Estimates, from a fitted model

Columns: ML-estimated band gap [electron volts]; ML-estimated Debye temperature [K]
Li₀.₈₅Cs₀.₁₅Br = 7.0 207
Cd₀.₀₉Hg₀.₉₁Se = 0.58 148
Na₀.₃₅Ag₀.₆₅GaO₂ = 2.8 369
In₂Sb₃S₇I = 1.8 195
Zn0.03In2Be0.97Te4 = 1.5 189
Eu₃Sb₄O₉ = 1.7 252
Li₂S₆SeSn₀.₇₅Zr₀.₂₅ = 2.0 273
Eu2ZnSi2S6O = 2.6 290